Machine-learning estimates for real and hypothetical materials (not simulated directly).

| Compound | Space group | Theory | Remark | Result |
|---|---|---|---|---|
| BaCa2Si2 | P21/m, No. 11 | ML-DFT (r2SCAN) | - | maximum plasma energy ħω_p 1.86 eV |
| CaLaCu5Si2Pd5 | C2/m, No. 12 | ML-DFT (r2SCAN) | - | transport spin polarization P_t 6 % |
| Ti3AlN(110)/Ba2HfS4(001) interface | - | ML-r²SCAN+rVV10 with HSE06 band edges | this method failed a lab check | Schottky barrier height for holes 2.49 eV |
| CaAu2SiS4 | I222, No. 23 | ML-DFT (r2SCAN) | - | E_coh 4.09 eV/atom |
| BaSrCu2F8 | I-4 | ML-DFT (r2SCAN) | - | highest thickness coupling coefficient k_t² 0.38 % |
| NiSn6Al2 | C2/m, No. 12 | ML-DFT (r2SCAN) | - | elastic stiffness constant C33 92 GPa |
| K2Sr2(CO3)3 | I213 | ML-DFT (r2SCAN) | - | largest squared electromechanical coupling factor for thickness-shear vibration 0.5 % |
| Li3WO3(PO4) | C2/m, No. 12 | ML-DFT (r2SCAN) | - | vibrational free energy at 298 K 62 meV/atom |
| ordered Ba5.5Sr5.5La | P4/mmm, No. 123 | ML-DFT (r2SCAN) | - | maximum plasma energy ħω_p 1.46 eV |
| H2Ca3Cl8 | C2/m | ML-hybrid DFT (HSE06) | - | estimated band-gap energy (incl. SOC) 6.77 eV |
| C15H13NO4 | P-1, No. 2 | ML-DFT (r2SCAN) | - | Young's modulus 14.9 GPa |
| Ta4Mo3Pd | C2221 | ML-DFT (r2SCAN) | - | Im ε_inter at ħω = 3 eV 19.3 |